Estimates for ideal, clean interfaces

Within ML-estimated r2SCAN+rVV10, FeSi-type PdGa (110) on a cubic NaCl (110) substrate (remark: this method failed a lab check: work of separation) is found to have a work of separation of 0.5 J/m².